Machine-learning estimates for real and hypothetical materials (not first-principles results).

| formula | method | remark | result |
|---|---|---|---|
| In$_{0.375}$Ga$_{0.625}$As$_{0.8125}$Sb$_{0.1875}$/MgS heterojunction, strained to InP (001) | ML-HSE06 with spin–orbit coupling | this method failed a lab check | valence band lineup (In$_{0.375}$Ga$_{0.625}$As$_{0.8125}$Sb$_{0.1875}$ measured from MgS) 2.40 eV |
| Al$_x$Ga$_{1-x}$As (x = 0.125)/GaAs$_{1-x}$P$_x$ (x = 0.1875) heterojunction, strained to GaAs (110) | ML-HSE06 with spin–orbit coupling | this method failed a lab check | valence band lineup (Al$_{0.125}$Ga$_{0.875}$As measured from GaAs$_{0.8125}$P$_{0.1875}$) -0.01 eV |
| GaSb/InP$_{1-x}$Sb$_x$ (x = 0.4375) heterojunction, strained to In$_{0.75}$Al$_{0.25}$As (001) | ML-HSE06 with spin–orbit coupling | this method failed a lab check | valence band lineup (GaSb measured from InP$_{0.5625}$Sb$_{0.4375}$) 0.38 eV |
| AlAs$_{1-x}$Sb$_x$ (x = 0.375)/GaP$_{1-x}$Sb$_x$ (x = 0.625) heterojunction, strained to GaAs (001) | ML-HSE06 with spin–orbit coupling | this method failed a lab check | valence band lineup (AlAs$_{0.625}$Sb$_{0.375}$ measured from GaP$_{0.375}$Sb$_{0.625}$) -0.55 eV |
| Cd$_{0.25}$Mg$_{0.75}$S$_{0.5625}$Te$_{0.4375}$/GaSb heterojunction, strained to In$_{0.9375}$Ga$_{0.0625}$As (110) | ML-HSE06 with spin–orbit coupling | this method failed a lab check | valence band lineup (Cd$_{0.25}$Mg$_{0.75}$S$_{0.5625}$Te$_{0.4375}$ measured from GaSb) -1.70 eV |
| Si$_{1-x}$Ge$_x$ (x = 0.46875)/Si$_{1-x}$Ge$_x$ (x = 0.1875) heterojunction, strained to Ge (001) | ML-HSE06 with spin–orbit coupling | this method failed a lab check | valence band lineup (Si$_{0.53125}$Ge$_{0.46875}$ measured from Si$_{0.8125}$Ge$_{0.1875}$) 0.13 eV |
| Si$_{1-x}$Ge$_x$ (x = 0.625)/AlAs$_{1-x}$P$_x$ (x = 0.3125) heterojunction, strained to GaAs (001) | ML-HSE06 with spin–orbit coupling | this method failed a lab check | valence band lineup (Si$_{0.375}$Ge$_{0.625}$ measured from AlAs$_{0.6875}$P$_{0.3125}$) 1.01 eV |
| InAs/In$_x$Al$_{1-x}$As (x = 0.3125) heterojunction, strained to GaSb (110) | ML-HSE06 with spin–orbit coupling | this method failed a lab check | valence band lineup (InAs measured from In$_{0.3125}$Al$_{0.6875}$As) 0.11 eV |